Output of a DFT surrogate (not calculations).

Calculations on Ga2Li2Se3Te (C2) with ML-r2SCAN yield an estimated band gap of 2.47 eV.
With ML-r2SCAN, we obtain for C8Sc3V6 (P63) an estimated band gap of 0.00 eV.
Calculations on CdNiSnO4 (Imma) with ML-r2SCAN+U yield an estimated band gap of 1.16 eV.
Calculations on AsLi3OSe3 (P3m1) with ML-r2SCAN yield an estimated band gap of 1.37 eV.
Calculations on Cd4HgS6Zn (P1) with ML-r2SCAN+rVV10 yield an estimated band gap of 1.36 eV.
With ML-r2SCAN, we obtain for Au2InSrZn (P4/nmm) an estimated band gap of 0.00 eV.
Calculations on MoRuV2 (Fm-3m) with ML-r2SCAN yield an estimated band gap of 0.00 eV.
Calculations on BiN (C2/m) with ML-r2SCAN yield an estimated band gap of 0.00 eV.
With ML-r2SCAN, we obtain for Au5H2Te5Tl3 (C2/m) an estimated band gap of 0.59 eV.
With ML-r2SCAN, we obtain for Cd4S7Zn3 (P63) an estimated band gap of 1.92 eV.
With ML-r2SCAN, we obtain for AgCaSn2 (Cmcm) an estimated band gap of 0.00 eV.
With ML-r2SCAN+rVV10, we obtain for BaCa2Sb2 (P-3m1) an estimated band gap of 1.56 eV.